formula, symmetry, method, predicted band-gap energy [eV]
Cl2O3SiSr2, #87, ML-HSE06, 6.57
AlBe3F12Tl3, #65, ML-HSE06, 5.93
CsF3Sr, #167, ML-HSE06, 8.23
CaGa2Ge2, P63/mmc, ML-DD-RSH-CAM with spin-orbit coupling, 0.16
Al3Ca2O13Si3, #11, ML-HSE06, 1.60
Co3Ge, #225, ML-HSE06, 0.00
Ca2LuIn5O10F2, I212121, ML-HSE06, 3.24
CoGaRh2, #225, ML-HSE06, 0.00
CdCsNbO4, #216, ML-G0W0 with spin-orbit coupling, 5.97
BaPdVTe3, P21/m, ML-HSE06, 0.00
Ga2MoO6, #14, ML-HSE06, 3.14
Cu6Te2S, C2/m, ML-HSE06, 0.07